Machine-learning estimates, not calculations

formula  space group  system  theory  remark  result
3C-carborundum  F-43m, No. 216  Ge_Si–Be_Si center  ML-predicted HSE  -  binding energy (Be_Si^{0} + Ge_Si^{0} ⇌ (Be_Si-Ge_Si)^{0}, > 0 is attractive) -0.04 eV
quartz (silicon(IV) oxide)  P3_221, No. 154  Li_i–Fe_Si center  ML-HSE  shallow levels aren't counted  (+/0) thermodynamic transition level above the valence band edge 1.05 eV
monoclinic ZrO2  P21/c  F on O's site next to S on O's site  surrogate HSE  -  binding energy (F_O^{+} + S_O^{6+} ⇌ (F_O-S_O)^{7+}, > 0 is attractive) -0.7 eV
In2O3  Ia-3  C migration by the interstitial mechanism, bixbyite, charge +4  ML-predicted r²SCAN  -  migration barrier 1.76 eV
boron nitride (BN)  F-43m, No. 216  La_B–Hf_B center  surrogate HSE  -  binding energy (EF at the CBM, > 0 is attractive) 1.05 eV
wurtzite GaN  P63mc  Ba on Ga's site next to interstitial Co  ML-HSE  -  binding energy (Ba_Ga^{0} + Co_i^{2+} ⇌ (Ba_Ga-Co_i)^{2+}, > 0 is attractive) 1.16 eV
monoclinic hafnium dioxide  -  Cr_i–Ti_Hf center  surrogate HSE  -  binding energy (Ti_Hf^{-} + Cr_i^{-} ⇌ (Ti_Hf-Cr_i)^{2-}, > 0 is attractive) 0.32 eV
diamond cubic elemental silicon  Fd-3m, No. 227  Mn_i–H_i center  ML-estimated HSE  -  binding energy (H_i^{-} + Mn_i^{+} ⇌ (H_i-Mn_i)^{0}, > 0 is attractive) 1.9 eV
β-trisilicon tetranitride  -  Ca_Si–C_Si center  ML-estimated HSE  -  binding energy (C_Si^{0} + Ca_Si^{2-} ⇌ (C_Si-Ca_Si)^{2-}, > 0 is attractive) 1.1 eV
aluminium nitride (AlN)  P6_3mc, No. 186  aluminum-vacancy-assisted migration of aluminum-site antimony, wurtzite, charge state -1  ML-r²SCAN  -  migration barrier 2.94 eV
cadmium(II) telluride (CdTe)  F-43m, No. 216  cadmium-vacancy-assisted migration of cadmium-site tungsten, zinc-blende, charge state +2  ML-predicted HSE  -  migration barrier 1.82 eV